Predictions of a model fitted to DFT (not first-principles results).

When Ti vacancy (V_{Ti}) diffusion in titanium platinum carbide Ti4Pt2C3 (P4/mmm) (path: the easiest) is calculated with ML-r2SCAN on a learned potential's paths, the activation barrier for hopping is 2.6 eV.
When Te interstitial migration in BTe (C2/m) (path: the easiest) is calculated with ML-HSE06 on a learned potential's paths, the activation barrier for hopping is 0.2 eV.
When Bi vacancy (V_{Bi}) diffusion in InGe6BiTe6Se3 (P1) (ion charge: 3, path: the easiest) is calculated with ML-HSE06 on a learned potential's paths, the activation barrier for hopping is 1.3 eV.
When Bi vacancy (V_{Bi}) diffusion in bismuth aluminum sulfide Bi2AlS5 (C2/c) (ion charge: 3, path: the easiest) is calculated with ML-r2SCAN+U on a learned potential's paths, the activation barrier for hopping is 1.2 eV.
When Be interstitial migration in BeGeN2 (Pna2_1) (ion charge: 2, path: the easiest) is calculated with ML-HSE06 on a learned potential's paths, the activation barrier for hopping is 1.0 eV.
When Ag vacancy (V_{Ag}) diffusion in silver gold germanide Ag2Au8Ge (P4/mmm) (path: the easiest) is calculated with ML-r2SCAN on a learned potential's paths, the activation barrier for hopping is 0.7 eV.
When Al vacancy (V_{Al}) diffusion in YTi2Al2 intermetallic (Im-3) (path: the easiest) is calculated with ML-r2SCAN on a learned potential's paths, the activation barrier for hopping is 0.9 eV.
When C vacancy (V_{C}) diffusion in simple hexagonal graphite (carbon) (path: the easiest) is calculated with ML-r2SCAN on a learned potential's paths, the activation barrier for hopping is 1.4 eV.
When Sc interstitial migration in antiperovskite Sc3SnC (path: the easiest) is calculated with ML-r2SCAN on a learned potential's paths, the activation barrier for hopping is 0.6 eV.
When Tb interstitial migration in terbium ruthenium oxide Tb5Ru2O12 (C2/m) (ion charge: 3, path: the easiest) is calculated with ML-HSE06 on a learned potential's paths, the activation barrier for hopping is 1.8 eV.
We ran ML-r2SCAN on a learned potential's paths on Pd migration by the interstitial mechanism in TaPdP (Pnma) (path: the easiest) and found that its activation barrier for hopping is 0.6 eV.
We ran ML-HSE06 on a learned potential's paths on Be vacancy (V_{Be}) diffusion in beryllium diphosphide (P2_1/c) (ion charge: 2, path: the easiest) and found that its activation barrier for hopping is 2.2 eV.
We ran ML-HSE06 on a learned potential's paths on Nd interstitial migration in Nd3O3(PO4) (C2/m) (ion charge: 2, path: the easiest) and found that its activation barrier for hopping is 1.3 eV.
We ran ML-HSE06 on a learned potential's paths on Ba interstitial migration in barium tin oxide Ba3Sn2O7 (Cmcm) (ion charge: 2, path: the easiest) and found that its activation barrier for hopping is 1.0 eV.
We ran ML-r2SCAN on a learned potential's paths on Ca vacancy (V_{Ca}) diffusion in calcium orthogermanate (P2_1/c) (ion charge: 2, path: the easiest) and found that its activation barrier for hopping is 1.3 eV.
When Ba interstitial migration in barium zirconium tin oxide Ba2ZrSnO6 (Fm-3m) (ion charge: 2, path: the easiest) is calculated with ML-HSE06 on a learned potential's paths, the activation barrier for hopping is 0.7 eV.